KDySe2 is characterized by an ML-estimated average volume per atom of 28.7 Å³ per atom. Note that the room-temperature ML-estimated average atomic volume of BiRu is 21.0 Å³.